Estimated by a model fitted to DFT

ML-HSE06 run on wurtzite GaN [P63mc], S at a site normally held by N in the first coordination shell of Cu on the Ga sublattice (remark: shallow levels aren't counted) finished: +1/0 ionization level above the VBM = 0.15 eV
ML-predicted HSE06 run on 4H-SiC, substitutional Au on the C sublattice beside Au in place of one C atom (remark: shallow levels aren't counted) finished: transition level above valence band (-2/-3) = 2.95 eV
ML-predicted HSE06 run on orthorhombic Si2N2O, O on the N site next to interstitial Si (remark: shallow levels aren't counted) finished: ε(+1/-1) referenced to the valence band edge = 3.64 eV
surrogate HSE06 run on α-quartz SiO2, complex of substitutional iron on the silicon sublattice and a potassium atom at an interstitial site (remark: shallow levels aren't counted) finished: ε(+1/0) referenced to the valence band edge = 1.32 eV
ML-HSE06 run on monoclinic HfO2 [P21/c], complex of P on the Hf site and a Hf atom at an interstitial site (remark: shallow levels aren't counted) finished: position of the +5/+3 level above the VBM = 2.57 eV
ML-estimated HSE06 run on α-Al2O3 [R-3c], Cd on Al's site next to P on O's site (remark: shallow levels aren't counted) finished: transition level above valence band (0/-1) = 3.37 eV
ML-HSE06 run on diamond cubic Si [Fd-3m], nearest-neighbor pair of interstitial cobalt and gold on the silicon site (remark: shallow levels aren't counted) finished: ε(0/-1) above the valence band maximum = 0.76 eV
ML-HSE06 run on HfZrO4 [Pc], single Na interstitial adjacent to C occupying one Hf site, an ordered alloy (remark: shallow levels aren't counted) finished: +2/+1 level relative to the VBM = 0.81 eV
estimated HSE06 run on rock-salt MgO, first-neighbour pair formed by Nb occupying one Mg site and the Na interstitial (remark: shallow levels aren't counted) finished: (+1/0) level measured from the valence band maximum = 6.17 eV
surrogate HSE06 run on monoclinic ZrO2, complex of lithium substituting for zirconium and an oxygen vacancy (remark: shallow levels aren't counted) finished: location of ε(+2/+1) above the valence band edge = 0.72 eV
ML-HSE06 run on CuAu-I ordered InGaAs2, lithium on the gallium site next to substitutional lithium on the gallium sublattice, an ordered alloy (remark: shallow levels aren't counted) finished: ε(0/-1) referenced to the valence band edge = 0.25 eV
ML-estimated HSE06 run on β-Ga2O3, complex of a Cu atom occupying a Ga site and a Fe atom occupying a Ga site (remark: shallow levels aren't counted) finished: thermodynamic -1/-2 level above the valence band = 2.97 eV
surrogate HSE06 run on wurtzite AlN, Fe on Al's site next to a vacancy of Al (remark: shallow levels aren't counted) finished: -1/-2 level relative to the VBM = 2.38 eV
ML-predicted HSE06 run on 2H-MoS2 [P63/mmc], Mn_i-Mn_i complex (remark: shallow levels aren't counted) finished: ε(+1/0) above the valence band maximum = 1.07 eV
ML-estimated HSE06 run on alpha-quartz GeO2, N-on-O substitution and Cu on the Ge sublattice side by side (remark: shallow levels aren't counted) finished: 0/-1 charge-state transition energy above the VBM = 2.53 eV
ML-estimated HSE06 run on InGaZnO4 [P2/m], yttrium at an indium site beside tungsten on the indium site, an ordered alloy (remark: shallow levels aren't counted) finished: +2/+1 thermodynamic level (from VBM) = 2.62 eV